Estimates, from a fitted model

# ML-estimated refractive index
Ba3Ge2P6Ru4O29 is 1.88
Mg0.986Te0.755Bi0.0259Sb0.2331 is 2.51
Tl2TmSe2O14H12 is 1.66
Na2CuH4Cl4O2 is 1.63
NaCl0.3F0.7 is 1.42
NaNb2SbO8 is 2.15
BaKSiO3F2 is 1.57
Cs3Sm4Re3O18 is 2.05
Cs2Zn2(SO4)3 is 1.57
PtS2I2N4 is 2.55
Na0.9K0.1Cl is 1.53
Na3MgLi2BrO6 is 1.61
Na2CoC6SO4 is 1.73
NbSF9 (R3) is 1.45
NaCoHPO5 is 1.77
Li2As2PbO7 is 1.84